BaBi7P3Pt6 (space group P-4m2)
functional: ML-r2SCAN meta-GGA
estimated band gap Eg: 0.00 eV

monoclinic CdSnO2(OH)2 (space group C2/m, no. 12)
functional: ML-r2SCAN meta-GGA
E_f: -1.41 eV per atom

hexagonal LaBIr3Pd2Au31 (space group P6/mmm, no. 191)
functional: ML-r2SCAN meta-GGA
estimated band gap Eg: 0.00 eV

Sr3SnO(100) [Pm-3m] contact to Y2MoO6(100) [C2/c]
functional: ML-r²SCAN+rVV10 with HSE06 band edges
remark: this method failed a lab check
barrier height ΦBn: 0.38 eV

KLaO2(0001) [R-3m]/Si(110) [Fd-3m] interface, fit 2
functional: ML-r²SCAN+rVV10
remark: this method failed a lab check
work of separation per unit area: 0.38 J/m^2

YScO3 (space group Pnma), (021) surface
functional: ML-r2SCAN meta-GGA
E_surf: 1.55 J/m^2

tetragonal Ac2La6Te8S3O (space group I-4, no. 82)
functional: ML-r²SCAN+rVV10
effective mass of a hole (m*h): 0.83 m0

PdCoO2 on α-Ga2O3(0001)
functional: ML-r2SCAN meta-GGA
interfacial energy: 0.08 J/m^2

orthorhombic Sr3AlAs3 (space group Cmce, no. 64), Zr-for-Al substitution (ZrAl), at the allowed chemical potentials that minimize its formation energy
functional: ML-r²SCAN+rVV10 with HSE06 band edges
remark: further charges may be stable
formation energy with the Fermi level at midgap: 0.66 eV

triclinic AgMgAsO4 (space group P-1, no. 2)
functional: ML-r2SCAN meta-GGA
estimated band gap Eg: 1.83 eV

orthorhombic Ru63Sb (space group Fmm2, no. 42)
functional: ML-r2SCAN meta-GGA
bulk modulus B: 337 GPa

Pt3Sn(111) on BaWO4(001) (scheelite structure)
functional: ML-r²SCAN+rVV10 with HSE06 band edges
barrier height ΦBn: 2.59 eV

tetragonal Ag2ZnSnTe4 (space group I-4, no. 82), Al-for-Sn substitution (AlSn)
functional: ML-r²SCAN+rVV10 with HSE06 band edges
remark: further charges may be stable
ε(0/-1) − Ev: 0.03 eV

Ge7Sn/a-Mg0.8Si0.2O1.2 interface
functional: ML-r²SCAN with hybrid band edges
remark: a learned potential made the glass; this method failed a lab check
conduction band offset (CBO, Mg0.8Si0.2O1.2 relative to Ge7Sn): 3.25 eV

NbSe2/1L-WSi2N4 junction
functional: ML-r²SCAN+rVV10
unrelaxed work of separation W_sep: 0.31 J/m^2

Rh(100)/1L-WSSe (S side down) junction
functional: ML-r²SCAN+rVV10
unrelaxed work of separation W_sep: 1.63 J/m^2

I4/mmm KrF2(112) on F-43m InP(110)
functional: ML-r²SCAN+rVV10 with HSE06 band edges
valence band offset ΔEv (positive if lower in InP): -2.33 eV

PdSn3/AlGaSb2(110) contact
functional: ML-r²SCAN with HSE06 band edges
remark: this method failed a lab check
barrier height ΦBn: 0.52 eV

CrPd5Au2 (space group I4/mmm)
functional: ML-r2SCAN meta-GGA
E_f: -0.12 eV per atom

trigonal HgMnAs4O12 (space group P-31m, no. 162), O-site vacancy (VO), at the allowed chemical potentials that minimize its formation energy
functional: ML-r²SCAN with HSE06 band edges
remark: further charges may be stable
formation energy with the Fermi level at midgap: 1.75 eV

Ni2InRhO6 (space group R3)
functional: ML-r2SCAN meta-GGA
estimated band gap Eg: 0.00 eV

HfSbSiN (space group P63mc), (10-13) surface
functional: ML-r2SCAN meta-GGA
E_surf: 0.55 J/m^2

triclinic Ho2Cu(SeO4)2(TeO3)2 (space group P-1, no. 2), (001) surface, from the bulk band edges
functional: ML-r2SCAN meta-GGA
remark: 4f levels left out
valence band maximum below the vacuum level: 6.72 eV

KMgScTe3 (space group P21/m)
functional: ML-r2SCAN meta-GGA
electronic part of the relative permittivity at the r²SCAN level: 6.19